Properties predicted by machine learning for materials that may not exist (not first-principles results):

At the ML-r²SCAN+rVV10 level, a (001) slab of Y5IrTe4 (yttrium iridium telluride) [I4/mmm, tetragonal] shows a work function φ of 3.5 eV.
According to ML-r2SCAN meta-GGA, amorphous Ge52S42Se6 (remark: a learned potential made the glass) has an εs of 19.
According to ML-r²SCAN with hybrid band edges, amorphous Lu1O1.09N0.27 on Si (remark: a learned potential made the glass; this method failed a lab check) has a conduction band discontinuity (Lu1O1.09N0.27 relative to Si) of 1.3 eV.
At the ML-r²SCAN+rVV10 with HSE06 band edges level, Ga2Te5(100) (I4/m) on a C(110) (Fd-3m) substrate shows a ΔEv (Ga2Te5 relative to C) of 0.9 eV.
At the ML-r²SCAN+rVV10 level, the Ca(111)/VN(110) (rock salt type) interface (remark: this method failed a lab check) shows an ideal work of separation (W_sep) of 2.7 J/m².
According to ML-r²SCAN+rVV10, NaAlSi2N4 [Pc, monoclinic] has an average electron effective mass of 0.4 mₑ.
At the ML-PBEsol+U level, Cs3IrF7 [Cm] shows an εs of 7.
According to ML-r²SCAN+rVV10, Sb5Bi8 [P-1] has an estimated bandgap of 0.0 eV.